Neural-network predictions for materials that may not exist

| crystal | space group | system | method | result |
|---|---|---|---|---|
| Ca5Fe6O14 | Cmc21, orthorhombic | - | ML-DFT-r2SCAN | highest polar LO phonon frequency 758 1/cm |
| CuBr2 | P21/c, monoclinic | - | ML-DFT-r2SCAN | elastic anisotropy (universal index) 2.05 |
| Ta2NO7 | P-1, triclinic | - | ML-r2SCAN+rVV10 shifted to the HSE06 gap | estimated optical absorption onset relative to Eg 0.182 eV |
| Ba5SrIr2RhO13 | P-3m1, trigonal | - | ML-DFT-r2SCAN | ε″ (interband, 0.75 eV) 2.14 |
| Y2PdCu2 | C2/m | - | ML-DFT-r2SCAN | ε″ (interband, 0.5 eV) 81 |
| VMn2PbC | P4/mmm, tetragonal | - | ML-DFT-r2SCAN | color coordinate L* 76.2 |
| C10K12CuN4O6 | P-1, triclinic | - | ML-r2SCAN+rVV10 | cohesive energy 4.68 eV atom⁻¹ |
| Ca2As4SeS7 | P-6m2 | at 300 K | ML-DFT-r2SCAN | phononic part of the thermal conductivity 1.16 W/(m K) |